These calculated values have been blurred a little, so none is exact

| Compound | Space group | System | Functional | Result |
|---|---|---|---|---|
| 3C-silicon carbide | F-43m | interstitial B (B_{i}) diffusion, triply positive | approximate r²SCAN | migration barrier for 3D percolation 2.56 eV |
| monoclinic hafnium oxide | - | complex of a Ca atom occupying a Hf lattice site and a S atom occupying an O lattice site | approximate HSE06 | pair binding energy (Ca_{Hf}[−2] + S_{O}[+2] -> (Ca_{Hf}-S_{O})[0], energy cost of separating the pair) 2.12 eV |
| diamond-cubic germanium | - | complex of an In substitutional and F at an interstitial site | approximate HSE06 | charge-state transition level (0/−2) referenced to the VBM 0.35 eV |
| fluorite-type calcium fluoride | Fm-3m | interstitial Br (Br_{i}) diffusion, singly positive | approximate r²SCAN | migration barrier for 3D percolation 0.85 eV |
| zincite (zinc oxide) | - | complex of an Al atom occupying a Zn lattice site and the Zn vacancy | approximate HSE06 | pair binding energy (Al_{Zn}[+1] + V_{Zn}[−2] -> (Al_{Zn}-V_{Zn})[−1], energy cost of separating the pair) 1.42 eV |
| orthorhombic yttrium fluoride | Pnma | interstitial Cr (Cr_{i}) diffusion, net charge 0, unpaired electrons: 4 | approximate r²SCAN | migration energy along [0 1 0] 0.32 eV |
| wurtzite AlN | P63mc | Ca on Al's site next to a vacancy of N | approximate HSE06 | charge-state transition level (−1/−2) referenced to the VBM 4.95 eV |
| corundum (alumina) | - | complex of a F atom occupying an O lattice site and the O vacancy | approximate HSE06 | charge-state transition level (0/−1) referenced to the VBM 7.17 eV |